Estimated by a model fitted to DFT

Within estimated r2SCAN+rVV10, Fddd BaAu$_{2}$P$_{4}$ (011) covered by I4$_{1}$/amd LuPO$_{4}$ (100) is found to have an interface separation energy of 0.8 J/m2. Within estimated r2SCAN+rVV10, Pmn2$_{1}$ WTe$_{2}$ (001) covered by Pm$\bar{3}$m HfRu (110) is found to have an interface separation energy of 1.6 J/m2.